Approximate values: calculated results with some random noise added.

Note on a Σ11(113) grain boundary in Cu with S in hole 2 and O for its tight atom, in a 2-fold cell: segregation energy per defect with approximate HSE06 (Ansatz, on a learned potential's structure, coarse mesh) is -0.45 eV.
Approximate r²SCAN | a Σ5(310) grain boundary in Cu with C at interstitial site 2, substitutional C at the expanded site and substitutional S at the compressed site | segregation energy per defect | -1.2 eV
The segregation energy per defect that approximate r²SCAN assigns to a Σ5(310) grain boundary in W with Si at interstitial site 1 and C at interstitial site 3 is about -1.59 eV.
The approximate LDA (VASP, on a learned potential's structure, mesh ang: 32) prediction for the segregation energy per defect of a Σ13(320) grain boundary in Rh with B in hole 1 is -1.28 eV.
Checked the approximate r2SCAN (Ansatz, on a learned potential's structure, mesh ang: 32) segregation energy per defect for the Cu Σ27(115) GB with S segregated to the small-volume substitutional site and got -0.60 eV.
Based on approximate r2SCAN (Ansatz, on a learned potential's structure, coarse mesh), the segregation energy per defect for a (10-11) GB in ruthenium decorated with O in void 1, in a supercell 2 times the size of the base cell is estimated at -0.75 eV.
The segregation energy per defect for a Σ3(112) Cu grain boundary co-doped with S at interstitial position 1 and with O at both interstitial position 2 and the small-volume Cu site, according to approximate r²SCAN, is about -0.5 eV.
Evaluating the segregation energy per defect for a Σ = 3 (112) boundary in tungsten with Si_W at the site of large free volume with approximate r2SCAN (Ansatz, on a learned potential's structure, grain ang: 16, mesh ang: 40, relaxed ang: 10) gives about -0.59 eV.
Evaluating the segregation energy per defect for a (11-24) grain boundary in Ru with S in hole 2 with approximate r²SCAN gives about -1.95 eV.
[approximate r2SCAN (VASP, on a learned potential's structure, cutoff ev: 450, mesh ang: 32, semicore: True)] The segregation energy per defect for a (10-15) grain boundary in ruthenium with carbon occupying interstitial position 2 is -1.46 eV.
With approximate r2SCAN (Ansatz, relaxing), the segregation energy per defect for a Σ5(310) grain boundary in Mo with C in hole 2 and C for its roomy atom, in a 2-fold cell is about -0.27 eV.
Result for a (10-11) grain boundary in Ru with O at interstitial sites 1 and 2, approximate LDA (VASP, on a learned potential's structure, mesh ang: 32) level, segregation energy per defect: -1.83 eV.
The segregation energy per defect that approximate r²SCAN assigns to a Σ3 twist (110) grain boundary in Cu, second form, with its roomy atom taken out and its tight atom taken out, in a 3-fold cell is about -0.55 eV.
What does approximate r²SCAN give for the segregation energy per defect of a Σ13(320) grain boundary in Mo with S for its roomy atom and S for its tight atom? -2.01 eV.
Result for a Σ17(223) grain boundary in Cu with P at interstitial site 1 and Si at interstitial site 2, approximate r2SCAN (Ansatz, relaxing) level, segregation energy per defect: 0.52 eV.
For a Σ27(552) grain boundary in Mo with a vacancy at the loose site, we find the approximate r²SCAN segregation energy per defect to be about -0.12 eV.
Entry for a Σ3(111) grain boundary in W with H at interstitial site 1: approximate HSE06 (Ansatz, on a learned potential's structure, coarse mesh) segregation energy per defect = about -1.15 eV.
Note on a Σ13(320) grain boundary in Mo with vacancies at both the loose site and the tight site: segregation energy per defect with approximate r2SCAN (VASP, on a learned potential's structure, cutoff ev: 450, mesh ang: 32, semicore: True) is about -2.00 eV.
